Estimates for ideal, clean interfaces

ML-r²SCAN+rVV10 predicts that Fm3̄m thorium monoselenide (100) covered by P6/mmm YGa₂(101̄1) has a work of separation of 1.34 J/m². ML-r²SCAN+rVV10 gives P63/mmc Pt2Si3(0001) on P63/mmc Ru(0001) a work of separation of 3.72 J/m². ML-r²SCAN+rVV10 gives Pnma sodium pentasulfide (011) covered by Fm3̄m nickel(100) (remark: this method failed a lab check: work of separation) a work of separation of 2.78 J/m². ML-r²SCAN+rVV10 gives Pm3̄m SmRh(100) covered by R3̄m HgIn(101̄4) a work of separation of 2.67 J/m². ML-r²SCAN+rVV10 predicts that Fd3̄m carbon(100) covered by Fm3̄m scandium arsenide (100) (remark: this method failed a lab check: work of separation) has a work of separation of 2.87 J/m². ML-r²SCAN+rVV10 predicts that Pnma nickel germanide (011) covered by P2₁/m niobium triselenide (001) has a work of separation of 0.87 J/m². ML-r²SCAN+rVV10 gives P6̄m2 niobium nitride (101̄2) covered by P6̄m2 molybdenum monocarbide (101̄0) a work of separation of 4.94 J/m². ML-r²SCAN+rVV10 predicts that P4/nmm tin monoxide (001) covered by P6/mmm lithium nitride (112̄0) has a work of separation of 0.46 J/m². ML-r²SCAN+rVV10 predicts that Ibam silicon disulfide (010) covered by P4/mmm TaRu(110) (remark: this method failed a lab check: work of separation) has a work of separation of 2.27 J/m². ML-r²SCAN+rVV10 gives P3̄m1 Ge₂As₂Te₅(0001) covered by Fm3̄m triiron aluminide (100) (remark: this method failed a lab check: work of separation) a work of separation of 1.74 J/m². ML-r²SCAN+rVV10 gives P3̄m1 thulium oxysulfide (0001) covered by Immm Ti₃B₄(001) (remark: this method failed a lab check: work of separation) a work of separation of 2.45 J/m². ML-r²SCAN+rVV10 predicts that F4̄3m zinc sulfide (100) covered by P2/c gadolinium tantalate (001) has a work of separation of 1.31 J/m². ML-r²SCAN+rVV10 gives Pm3̄m VIr₃(111) covered by P6̄2m palladium silicide (0001) a work of separation of 3.98 J/m². ML-r²SCAN+rVV10 predicts that Pm3̄m Sc₃InN(110) covered by P6/mmm yttrium diboride (112̄0) has a work of separation of 2.46 J/m². ML-r²SCAN+rVV10 gives P6₃/mmc magnesium(0001) covered by P4̄2₁c tetrapalladium sulfide (110) a work of separation of 3.37 J/m². ML-r²SCAN+rVV10 gives P2₁2₁2₁ KAs(010) covered by Fm3̄m nickel disilicide (111) (remark: this method failed a lab check: work of separation) a work of separation of 0.47 J/m². ML-r²SCAN+rVV10 predicts that I4/mmm potassium uranate (001) covered by P6̄m2 molybdenum phosphide (101̄1) (remark: this method failed a lab check: work of separation) has a work of separation of 0.98 J/m². ML-r²SCAN+rVV10 gives Fm3̄m scandium monosulfide (100) covered by I4/mmm TiGa₃(101) a work of separation of 1.24 J/m². ML-r²SCAN+rVV10 predicts that Fm-3m Al(111) on P6/mmm AlB2(10-11) has a work of separation of 1.83 J/m². ML-r²SCAN+rVV10 predicts that P3̄m1 Ni₂In₃(0001) covered by I4₁/amd tin(100) has a work of separation of 1.46 J/m². ML-r²SCAN+rVV10 predicts that Fm-3m Cu(100) on I4/mcm W5Si3(110) has a work of separation of 3.82 J/m². ML-r²SCAN+rVV10 predicts that I4̄2d copper gallium telluride (110) covered by P6̄m2 molybdenum monocarbide (101̄0) (remark: this method failed a lab check: work of separation) has a work of separation of 1.37 J/m². ML-r²SCAN+rVV10 gives P4̄m2 InGaAs₂(112) [zincblende (110)] covered by I4̄2d copper gallium sulfide (101) a work of separation of 0.77 J/m². ML-r²SCAN+rVV10 gives P63/mmc Ti2AlN(10-10) on Cmc21 MoP2(021) a work of separation of 1.88 J/m².